Estimated by a model fitted to DFT

estimated r²SCAN+rVV10 gives VB2(10-12) (P6/mmm) grown on CdZnTe2(100) (P-4m2) [zincblende (110)] (remark: this method failed a lab check: work of separation) a work of separation of 1.6 J/m². estimated r²SCAN+rVV10 gives Au(111) (Fm-3m) grown on IrO2(100) (P42/mnm) a work of separation of 1.5 J/m². estimated r²SCAN+rVV10 predicts that FeRh(110) (Pm-3m) grown on Mo2N(001) (I41/amd) has a work of separation of 3.6 J/m². estimated r²SCAN+rVV10 gives AlN(11-20) (P63mc) grown on LaBO3(101) (Pnma) a work of separation of 1.4 J/m². estimated r²SCAN+rVV10 gives Fm-3m TmN(100) on R-3m Ba2PCl(10-14) a work of separation of 0.7 J/m². estimated r²SCAN+rVV10 predicts that Ru(0001) (P63/mmc) grown on ZnSe(111)A (F-43m) (remark: this method failed a lab check: work of separation) has a work of separation of 1.6 J/m². estimated r²SCAN+rVV10 predicts that LiZn(100) (Fd-3m) grown on Ni2B(101) (I4/mcm) has a work of separation of 2.9 J/m². estimated r²SCAN+rVV10 gives Cr3C2(001) (Pnma) grown on CaZrO3(010) (Pnma) (remark: this method failed a lab check: work of separation) a work of separation of 2.2 J/m². estimated r²SCAN+rVV10 gives LuMg(100) (Pm-3m) grown on ZrSiSe(001) (P4/nmm) a work of separation of 2.2 J/m². estimated r²SCAN+rVV10 predicts that C2/m TiO(20-1) on I4/mmm In(001) has a work of separation of 1.5 J/m². estimated r²SCAN+rVV10 predicts that PtCoO2(0001) (R-3m) grown on Er(10-10) (P63/mmc) has a work of separation of 6.3 J/m². estimated r²SCAN+rVV10 gives HoHg(111) (Pm-3m) grown on CrGeTe3(0001) (R-3) (remark: this method failed a lab check: work of separation) a work of separation of 1.6 J/m². estimated r²SCAN+rVV10 gives SrNb2O6(101) (P21/c) grown on UO2F2(0001) (R-3m) a work of separation of 0.4 J/m². estimated r²SCAN+rVV10 predicts that ZrIr3(110) (Pm-3m) grown on LaAlO3(10-14) (R-3c) (remark: this method failed a lab check: work of separation) has a work of separation of 2.1 J/m². estimated r²SCAN+rVV10 predicts that P6/mmm HfB2(10-11) on P63/mmc AlTi4N3(0001) has a work of separation of 4.4 J/m². estimated r²SCAN+rVV10 gives BaTiO3(100) (P4mm) grown on GaP(100) (F-43m) a work of separation of 1.3 J/m².